{"compound": "strontium ruthenium lead oxide (SrRu₆Pb₂O₂₄)", "space_group": "P3̄, no. 147", "method": "ML-DFT (r2SCAN)", "longitudinal elastic wave velocity (vl) [km/s]": 2.64}
{"compound": "VLa₃Te₉P₂", "space_group": "P1̄, no. 2", "method": "ML-r2SCAN+rVV10 shifted to the HSE06 gap", "Δn(λ → ∞)": 0.35}